To the reader: each result here is what a machine-learned model estimates the named functional would give, not a calculation or measurement. Some random noise has been added.

Turning to a nearest-neighbor Br_Si–W_Ge pair in zincblende Si0.5Ge0.5 (long-range-ordered alloy), the ML-predicted HSE06 binding energy for neutral pair from neutral constituents (energy released on pairing) amounts to 1.9 eV.
The energy of segregation (dopant at the optimal interface site minus dopant in the semiconductor) for the CoSi₂ (fluorite type)/SiGe (001) heterointerface hosting the zinc-on-Si substitution (remark: an idealized interface), according to ML-predicted r²SCAN, is -0.6 eV.
Going by ML-predicted r2SCAN+rVV10, the relaxed separation energy per unit area for a layer of W (110) on a substrate of anti-CdI2-type Ta₂C (011̄1) with hydrogen at 0.33 monolayer coverage sandwiched between them (remark: this method has passed no lab check, and failed one on pairs that react) should be 3.60 J m⁻².
Going by ML-predicted r²SCAN, the relaxed work of separation (cost per unit area of detaching the film, with the impurity on the more favourable face) for Pd (001) in contact with lithiophosphate-type Li₃PO₄ (010) across an interface containing boron at an areal density of 3.4 nm^-2 (remark: not checked against measurements) should be about 0.4 J m⁻².
Within ML-predicted HSE06, the complex binding energy (neutral defects, energy released on pairing) for a defect pair of substitutional Cu and substitutional Ni in silicon comes to 0.4 eV.
As for a vacancy–B defect pair (VHf–BHf) in m-HfO2, the Eb for neutral defects (> 0 is attractive) with ML-predicted HSE06 comes out at about 0.0 eV.
ML-predicted r2SCAN+rVV10 puts the separation energy per unit area (after relaxation, impurity kept on the side that minimizes the energy) for the Mo (110)/rock salt-type LiF (001) junction incorporating 7.9 atoms/nm² of nitrogen (remark: this method failed a lab check: a work of adhesion's change between two substrates) at 0.40 J m⁻².
Our ML-predicted HSE06 estimate of the E_bind (positive if bound) for neutral pair from neutral constituents for a Re substitutional on Be adjacent to vanadium at an interstitial site in wurtzite BeO is 1.4 eV.
